Values estimated by a neural network for real and hypothetical materials.

BaAg2GeSeS3 [P1, #1]
functional: ML-r2SCAN + spin-orbit coupling
valence spin splitting: 0.00 meV

Cd8As3PBr2Cl2 [P-1]
functional: ML-r2SCAN + spin-orbit coupling
valence spin splitting: 0.00 meV

ordered Na0.5Rb0.5TlTe [P-3m1, #164]
functional: ML-r2SCAN + spin-orbit coupling
valence spin splitting: 0.00 meV

AgGaSi2P4 [Pc]
functional: ML-r2SCAN + spin-orbit coupling
valence spin splitting: 0.18 meV